Surrogate-model predictions

Within ML-r2SCAN, diffusing Zr interstitials in charge state +4 in ZnSe (zinc-blende) is found to have a rate-limiting migration barrier of 1.8 eV.
Sb migration by the interstitial mechanism in GeO2 [P42/mnm] (rutile, charge +3) was studied in ML-estimated r2SCAN, where its rate-limiting migration barrier equals 1.76 eV.
P_W bound to a nearest-neighbour W vacancy in W [Im-3m] (bcc) was studied in ML-predicted r2SCAN, where its kinetic barrier to long-range diffusion equals 1.98 eV.
Within ML-predicted r2SCAN, W atom at an interstitial site in charge state +3 in SiC [P63mc] (4H) is found to have a migration barrier of 2.21 eV.
Ca migration by the interstitial mechanism in Y3Al5O12 [Ia-3d] (garnet, charge +2) was studied in ML-predicted HSE06, where its rate-limiting migration barrier equals 0.88 eV.
Br_Ti–V_Ti pair in TiSi2 (C54) was studied in surrogate r2SCAN, where its kinetic barrier to long-range diffusion equals 3.74 eV.
Within ML-HSE06, N migration by the interstitial mechanism in ZrO2 [P42/nmc] (tetragonal, charge +1) is found to have an energy barrier for diffusion (excluding formation) of 1.46 eV.
Within estimated r2SCAN, Ni_int(+1) in Y2O3 [Ia-3] (bixbyite) is found to have a diffusion barrier of 0.92 eV.